Output of a DFT surrogate for known or invented materials (not first-principles results):

We ran ML-r2SCAN+rVV10 on Li₁₂TeSe₂S₃ in P3̄m1 and found that its hole DOS mass mdh is 2.10 m_0.
We ran ML-r2SCAN+rVV10 on Cu₂Bi₂Te₉P₄S₃ in P1̄ and found that its hole DOS mass mdh is 1.77 m_0.
We ran ML-r²SCAN on CsBiP2S6 in P21 and found that its hole DOS mass mdh is 4.5 m_0.
We ran ML-r2SCAN+rVV10 on C₈H₁₁BrN₄S in P1̄ and found that its hole DOS mass mdh is 8.3 m_0.
We ran ML-r2SCAN+rVV10 on RhSiS3 in C2/m and found that its hole DOS mass mdh is 3.85 m_0.
When ClNb(SO₄)₂ in P2₁/m is calculated with ML-r2SCAN+U, the hole DOS mass mdh is 10.2 m_0.
We ran ML-r2SCAN+rVV10 on Rb₂CaBr₄ in Pbam and found that its hole DOS mass mdh is 5.0 m_0.
We ran ML-r2SCAN+U on BiCuO(PO4) in P4/mnc and found that its hole DOS mass mdh is 7.8 m_0.
When Cs2Co8Pb3F26 in P-43m is calculated with ML-r2SCAN+U, the hole DOS mass mdh is 19.0 m_0.
When BaCa₃In₂O₇ in P6₃mc is calculated with ML-r²SCAN, the hole DOS mass mdh is 6.2 m_0.
When GdIn₃O₆ in R3 is calculated with ML-r²SCAN, the hole DOS mass mdh is 8.6 m_0.
We ran ML-r2SCAN+U on CaSc₂MnVO₇ in P1̄ and found that its hole DOS mass mdh is 8.9 m_0.